Surrogate-model predictions

Formula	Symmetry	Case	Method	Remark	Result
rutile (TiO2)	-	Al on Ti's site next to interstitial Ni	surrogate HSE06	shallow levels aren't counted	transition level below conduction band (+1/0) 1.56 eV
w-AlN	-	Y at a site normally held by Al in the first coordination shell of substitutional Sn on the Al site	ML-estimated HSE06	shallow levels aren't counted	+1/-1 thermodynamic level below the CBM 1.23 eV
HfZrO4	Pc	C_O-Cu_Hf complex, an ordered alloy	estimated HSE06	-	binding energy of the +3 complex 4.81 eV
monoclinic HfO2	-	Nb_Hf-Ti_Hf complex	surrogate HSE06	-	complex binding energy, Nb_Hf(+1) + Ti_Hf(+1) → Nb_Hf–Ti_Hf(+2) -0.1 eV
alpha-Al2O3	-	complex of K substituting for Al and Ti occupying one Al site at nearest-neighbour separation	estimated HSE06	shallow levels aren't counted	E_C − ε(+1/0) 6.81 eV
silicon	-	nearest-neighbour configuration of a single P atom replacing Si and the Cr interstitial	surrogate HSE06	-	binding energy (positive if they attract) (P_Si(+1) + Cr_i(+1) → P_Si–Cr_i(+2)) -0.44 eV
tetragonal SrTiO3	I4/mcm	Hf occupying one Sr site directly beside interstitial H	surrogate HSE06	-	fixed-charge binding energy (q = +1) 0.23 eV
4H-silicon carbide	-	pair made of zirconium at the silicon position and an interstitial vanadium atom	ML-estimated HSE06	-	association energy (energy released on pairing) for Zr(Si)[0] + vanadium(i)[2+] ⇌ (Zr(Si)–vanadium(i))[2+] 0.66 eV
C	Fd-3m	one Ge atom in place of a host C atom in the first coordination shell of Ag on the C sublattice	ML-estimated HSE06	-	fixed-charge binding energy (q = 0) 1.26 eV
germanium	-	zinc substituting for germanium next to a V_Ge vacancy	ML-predicted HSE06	shallow levels aren't counted	(-1/-2) level measured from the valence band maximum 0.29 eV
wurtzite GaN	P63mc	Sn on Ga's site next to W on Ga's site	ML-estimated HSE06	-	energy released by the reaction Sn_Ga(+1) + W_Ga(+2) → Sn_Ga–W_Ga(+3) -0.87 eV
ZnTe	F-43m	rhenium migration by the interstitial mechanism, zinc-blende, charge +1	surrogate HSE06	-	long-range migration barrier 1.16 eV
monoclinic ZrO2	P21/c	first-neighbour pair formed by a vacancy on the O sublattice and Sn substituting for Zr	ML-predicted HSE06	shallow levels aren't counted	0/-2 ionization level above the VBM 4.61 eV
rutile GeO2	-	La_Ge substitutional defect and the Ga_Ge substitutional defect side by side	ML-HSE06	-	neutral binding energy 1.03 eV
alpha-SnO	P4/nmm	extra, interstitial Fe atom beside B in place of one Sn atom	ML-predicted HSE06	-	binding energy, neutral complex from neutral partners 1.6 eV
fluorite CaF2	-	complex of Nb at a Ca site and W replacing a Ca atom	ML-HSE06	-	fixed-charge binding energy for Nb_Ca(-1) + W_Ca(-2) → Nb_Ca–W_Ca(-3) 1.1 eV
cubic CdTe	-	Ge on Cd's site next to a vacancy of Cd	surrogate HSE06	-	fixed-charge binding energy for Ge_Cd(0) + v_Cd(-2) → Ge_Cd–v_Cd(-2) 0.2 eV
bixbyite In2O3	-	one Ge atom in place of a host In atom and the Na-on-In substitution on neighbouring sites	ML-estimated HSE06	-	association energy for Ge_In(+1) + Na_In(-1) → Ge_In–Na_In(0) 0.81 eV
β-Ga2O3	-	Be_i defect next to substitutional Na on the Ga site	ML-HSE06	-	binding energy (attraction positive) for Na_Ga(-1) + Be_i(+2) → Na_Ga–Be_i(+1) 1.74 eV
α-quartz SiO2	P3221	Al substituting for Si paired with a single C interstitial at nearest-neighbour distance	surrogate HSE06	shallow levels aren't counted	E_C − ε(0/-1) 3.08 eV
La2O3	-	interstitial Pd atom carrying total charge +2, hexagonal	estimated HSE06	-	migration energy 1.49 eV
bixbyite Y2O3	-	extra, interstitial lithium atom beside interstitial chlorine	estimated HSE06	-	binding energy (positive if they attract) (Cl_i(0) + Li_i(+1) → Cl_i–Li_i(+1)) 0.22 eV
WS2	P63/mmc	Ta migration by the interstitial mechanism, bulk 2H, charge +2	ML-r2SCAN	-	migration enthalpy 1.53 eV
beta-Si3N4	P63/m	Ga_N substitutional defect in the first coordination shell of P substituting for Si	ML-predicted HSE06	shallow levels aren't counted	0/-1 transition level relative to the CBM (downward) 2.48 eV
rutile SnO2	-	I on O's site next to Se on O's site	estimated HSE06	-	complex binding energy with E_F at mid-gap 0.41 eV
HfSiO4	I41/amd	Te_O–V_O pair carrying total charge +2, zircon-type	surrogate r2SCAN	-	kinetic barrier to long-range diffusion 3.58 eV